compound; theory; remark; density [g/cm³]
amorphous germanium-antimony-selenium (24 at.% Ge, 52 at.% Sb and 24 at.% Se); ML-r2SCAN+rVV10; a learned potential made the glass; 5.62
a-Si31.8Y9.5O20.6N38.2; ML-r2SCAN+rVV10; a learned potential made the glass; 3.52
amorphous Ge47Ag11S30Se12; ML-r2SCAN+rVV10; a learned potential made the glass; 4.68
amorphous gallium-germanium-sulfur (47 at.% Ga, 21 at.% Ge and 32 at.% S); ML-r2SCAN+rVV10; a learned potential made the glass; 4.40
a-Si34.1Zr2.7Ba1.9O32.4N28.8; ML-r2SCAN+rVV10; a learned potential made the glass; 3.10
amorphous Sb37Zn6Se57; ML-r2SCAN+rVV10; a learned potential made the glass; 5.20
a-Hf33.4Y6.4O28.3N31.9; ML-r2SCAN+rVV10; a learned potential made the glass; 9.29
amorphous germanium-phosphorus-tellurium (31 at.% Ge, 45 at.% P and 24 at.% Te); ML-r2SCAN+rVV10; a learned potential made the glass; 4.36
a-Hf-Ta-La-O (cation ratio Hf:Ta:La = 53:25:22); ML-r2SCAN+rVV10; a learned potential made the glass; 8.37
amorphous Si93B7 oxide; ML-r2SCAN+rVV10; a learned potential made the glass; 2.17
iron-boron-phosphorus-carbon metallic glass (74 at.% Fe, 5 at.% B, 10 at.% P and 11 at.% C); ML-r2SCAN; a learned potential made the glass; 7.12
amorphous sodium-germanium-selenium (17 at.% Na, 5 at.% Ge and 78 at.% Se); ML-r2SCAN+rVV10; a learned potential made the glass; 4.24
amorphous germanium-selenium-sulfur (41 at.% Ge, 29 at.% Se and 30 at.% S); ML-r2SCAN+rVV10; a learned potential made the glass; 3.88
a-La-Sr-O (cation ratio La:Sr = 75:25); ML-r2SCAN+rVV10; a learned potential made the glass; 5.71
amorphous Sn74Zn19W7 oxide; ML-r2SCAN+rVV10; a learned potential made the glass; 6.50
a-Pb-Zr-O (cation ratio Pb:Zr = 63:37); ML-r2SCAN+rVV10; a learned potential made the glass; 7.14
amorphous germanium-antimony-tellurium (23 at.% Ge, 39 at.% Sb and 38 at.% Te); ML-r2SCAN+rVV10; a learned potential made the glass; 5.81
amorphous Ga89Zn11 oxide; ML-r2SCAN+rVV10; a learned potential made the glass; 5.25
cobalt-zirconium-silicon metallic glass (45 at.% Co, 27 at.% Zr and 28 at.% Si); ML-r2SCAN; a learned potential made the glass; 6.94
a-IGZO (Zn:Ga:In = 78:18:4); ML-r2SCAN+rVV10; a learned potential made the glass; 5.51
a-Ta-P-Pb-O (cation ratio Ta:P:Pb = 54:24:22); ML-r2SCAN+rVV10; a learned potential made the glass; 6.55
iron-hafnium-boron metallic glass (60 at.% Fe, 8 at.% Hf and 32 at.% B); ML-r2SCAN; a learned potential made the glass; 8.21
amorphous Si92Al8 oxynitride with 76% N; ML-r2SCAN+rVV10; a learned potential made the glass; 2.94
a-Ge-Zr-Si-Bi-O (cation ratio Ge:Zr:Si:Bi = 62:19:11:8); ML-r2SCAN+rVV10; a learned potential made the glass; 4.25
amorphous zirconium-aluminum-boron (30 at.% Zr, 21 at.% Al and 49 at.% B); ML-r2SCAN; a learned potential made the glass; 5.03
amorphous As72Ga16Sc8Si4 oxide; ML-r2SCAN+rVV10; a learned potential made the glass; 4.03
a-B-Si-Ba-O (cation ratio B:Si:Ba = 37:35:28); ML-r2SCAN+rVV10; a learned potential made the glass; 3.44
amorphous iron-germanium-tellurium (21 at.% Fe, 34 at.% Ge and 45 at.% Te); ML-r2SCAN+rVV10; a learned potential made the glass; 5.64
a-Ga-Al-Ge-Zn-O (cation ratio Ga:Al:Ge:Zn = 32:24:24:20); ML-r2SCAN+rVV10; a learned potential made the glass; 4.56
a-Ti-Al-Nb-O (cation ratio Ti:Al:Nb = 67:17:16); ML-r2SCAN+rVV10; a learned potential made the glass; 3.98
amorphous Y-doped GeO2 (15 cation % Y); ML-r2SCAN+rVV10; a learned potential made the glass; 4.18
amorphous Ti/Bi-doped TeO2 (17 cation % Ti and 5 cation % Bi); ML-r2SCAN+rVV10; a learned potential made the glass; 5.49